Machine-learning estimates, not calculations

We ran ML-estimated HSE06 on the calcium–cobalt complex (Ca<sub>Zr</sub>–Co<sub>i</sub>) in monoclinic ZrO<sub>2</sub> (space group P2<sub>1</sub>/c) and found that its binding energy for neutral defects (positive means attraction) is 5.4 eV.